README: all listed values are machine-learned estimates of what the stated method would give and should not be cited as calculations or measurements. Some random noise has been added.

Next is the interface between Ta(110) and TiN(001) containing sulfur at 2.2 atoms per nm² (remark: not checked against measurements), where ML-predicted r²SCAN puts the relaxed adhesion energy (work per area to split the interface, minimized over which surface keeps the impurity) at about 0.6 J/m^2.
If ML-predicted HSE06 is used for the Al_i-Cu_Si associate in Si, the resulting pairing energy for neutral defects (isolated defects minus complex) is 3.0 eV.
Property: segregation energy (minimum dopant energy over interface sites minus its energy within the semiconductor); system: a substitutional zinc atom at the junction of LaGa2 (relaxed from COD 8101139) and Si(001) (remark: an idealized interface); ML-predicted r²SCAN value: -1.93 eV.
For the Sb_F-Wᵢ complex in Ca1 F2 (Fm-3m), we find the ML-predicted HSE06 complex binding energy (positive = bound) for neutral defects to be 4.4 eV.
With ML-predicted HSE06, the binding energy Eb (neutral defects, isolated defects minus complex) for Ca on Ge's site next to Cr on Ge's site in zinc-blende SiGe (F-43m, an ordered alloy) is 1.0 eV.
Here the relaxed work of separation for Cr(110) deposited over nitrogen at a dose of 4.0e14 cm^-2 on N-terminated tungsten carbide-structured TaN(0001) (remark: this method has passed no lab check, and failed one on pairs that react) is given by ML-predicted r2SCAN+rVV10 as 3.5 J/m^2.
Using ML-predicted r2SCAN+rVV10, we find that the work of separation after relaxation for the Al3Sc(111)/B-terminated HfB2(0001) interface after the addition of chlorine at 11.8 atoms per nm² (remark: this method has passed no lab check, and failed one on pairs that react) is about 0.7 J/m^2.
With ML-predicted HSE06, the binding energy (positive if they attract) (between neutral defects) for a P–Co defect pair (P_O–Co_i) in tetragonal strontium titanate is 3.25 eV.
ML-predicted r²SCAN relaxed work of separation (impurity left on the energetically preferred surface) for Pd(001) on baddeleyite-structured HfO2(111) with 5.1 atoms of fluorine per square nanometre where the two meet (remark: not checked against measurements): 1.00 J/m^2.
Entry for interstitial copper at the interface between Ti3Pt5 and Si(111) (remark: an idealized interface): ML-predicted r²SCAN best-site segregation energy = -1.5 eV.
If ML-predicted r²SCAN is used for an interface holding 2.4e14 fluorine atoms per square centimetre between Rh(111) and Ni2B(101) (remark: not checked against measurements), the resulting relaxed work of separation (cost per unit area of detaching the film, with the impurity on the more favourable face) is 2.91 J/m^2.
If ML-predicted HSE06 is used for a vacancy decorated with one S and two Sn on adjacent substitutional sites in elemental silicon-I, the resulting total binding energy (neutral cluster relative to all its separate neutral parts, positive if bound) is 4.61 eV.
Q: What is the ML-predicted HSE06 E_bind (positive means attraction) for neutral defects for a Ru–vacancy defect pair (Ru_i–v_O) in monoclinic zirconium oxide (P21/c)? A: about 2.1 eV.
If ML-predicted r2SCAN+rVV10 is used for the Sb(0001)-on-TaN-terminated ε-TaN-structured TaN(11-21) interface carrying 1.3e15 atoms/cm² of hydrogen (remark: this method has passed no lab check, and failed one on pairs that react), the resulting separation energy per unit area (after relaxation, impurity kept on the side that minimizes the energy) is 0.4 J/m^2.
In the case of a single CGe2V defect in Si (remark: all defects neutral), the cumulative binding energy from ML-predicted HSE06 is about 1.2 eV.
